Compound	Space group	Case	Theory	Migration barrier [eV]
C₄H₆O₆	P2₁	migration of the O vacancy, ion charge: -2, path: the easiest	ML-r2SCAN on a learned potential's paths	0.78
CoAl₂	Fddd	migration of the Al vacancy, path: the easiest	ML-r2SCAN on a learned potential's paths	0.50
AuPt	P6₃/mmc	migration of the Au vacancy, path: the easiest	ML-r2SCAN on a learned potential's paths	0.74
Ra₃CaLu₈O₁₆	P1	O interstitial migration, ion charge: -2, path: the easiest	ML-HSE06 on a learned potential's paths	0.91
BaNiSnSe₂S₂	P4/nbm	migration of the Sn vacancy, ion charge: 2, path: the easiest	ML-r2SCAN on a learned potential's paths	1.03
Rb₅SrO₆	C2/m	Rb interstitial migration, ion charge: 2, path: the easiest	ML-r2SCAN on a learned potential's paths	0.31
Zn₂(TeO₃)I₂	Pccn	migration of the I vacancy, ion charge: -1, path: the easiest	ML-r2SCAN+rVV10 on a learned potential's paths	0.77
SrBi₂O₆	P3̄1m	O interstitial migration, path: the easiest	ML-r2SCAN on a learned potential's paths	1.49